Surrogate-model predictions

Formula	Method	Remark	Result
Pt2Si3(0001) (P63/mmc) on top of Ir(100) (Fm-3m)	ML-predicted r2SCAN+rVV10	-	interface separation energy 4.65 J/m²
HfSi2(010) (Cmcm) on top of RbTmO2(10-14) (R-3m)	ML-predicted r2SCAN+rVV10	this method failed a lab check: work of separation	interface separation energy 1.31 J/m²
Ge(100) (Fd-3m) on top of KZnF3(110) (Pm-3m)	ML-predicted r2SCAN+rVV10	-	interface separation energy 0.91 J/m²
Mg(0001) on NbB(010) (CrB structure)	ML-predicted r2SCAN+rVV10	this method has passed no lab check, and failed one on pairs that react	work of interfacial separation per unit area 2.61 J/m²
CuS2(100) (Pa-3) on top of SnO(001) (P4/nmm)	ML-predicted r2SCAN+rVV10	this method failed a lab check: work of separation	interface separation energy 0.42 J/m²
Pm-3m TiRe(110) on Pm-3m TiIr3(110)	ML-predicted r2SCAN+rVV10	-	interface separation energy 5.8 J/m²
MoB(001) (I41/amd) on top of Gd2Ti2O7(100) (Fd-3m)	ML-predicted r2SCAN+rVV10	this method failed a lab check: work of separation	interface separation energy 1.44 J/m²
MnTe(0001) (P63/mmc) on top of Ga2AsP(100) (P-4m2) [zincblende (110)]	ML-predicted r2SCAN+rVV10	-	interface separation energy 0.58 J/m²
V(110) in contact with CeO2(110) (fluorite type)	ML-predicted r2SCAN+rVV10	this method failed a lab check: a work of adhesion's change between two substrates	work of interfacial separation per unit area 3.28 J/m²
YbIn(110) (Pm-3m) on top of Na2PtO2(010) (Immm)	ML-predicted r2SCAN+rVV10	this method failed a lab check: work of separation	interface separation energy 1.34 J/m²
PbI2(0001) (P63mc) on top of AgLaOS(001) (P4/nmm)	ML-predicted r2SCAN+rVV10	-	interface separation energy 0.45 J/m²
TiN(100) (Fm-3m) on top of Co2Si(001) (Pnma)	ML-predicted r2SCAN+rVV10	-	interface separation energy 2.4 J/m²